This document contains no calculations or measurements, only machine-learned estimates of what each named method would give. Some random noise has been added.

Property: attachment energy (one extra neutral interstitial joining a neutral cluster, positive if bound); system: the vacancy-dopant cluster CV in elemental silicon with one Ni atom in an interstitial position attached; ML-HSE06 value: about 3.64 eV.
Applied to Ni on Si's site next to interstitial Mn in zinc-blende SiGe (F-43m, an ordered alloy), ML-HSE06 gives the binding energy (positive if they attract) (between neutral defects) as 2.18 eV.
We consider an extra Ag atom between lattice sites bound to a vacant site bordered by four In in substitutional positions in diamond cubic Si (remark: all defects neutral), for which the ML-HSE06 stepwise interstitial binding energy is 1.76 eV.
We report the ML-HSE06 E_bind for neutral pair from neutral constituents (energy released on pairing) for the complex formed by Si-site Hf and Ge-site Zr (HfSi–ZrGe) in zinc-blende SiGe (chemically ordered alloy) as 2.5 eV.
The neutral-interstitial binding energy for a vacancy with three B on neighbouring lattice sites in diamond cubic Si (Fd-3m) with one W atom in an interstitial position attached, according to ML-HSE06, is 4.2 eV.
The value we adopt for the ML-HSE06 incremental binding energy (separate cluster and interstitial minus the combined complex, all neutral) of silicon (Si) containing one O atom in an interstitial position attached to a dopant-vacancy complex of composition In2V is 2.3 eV.
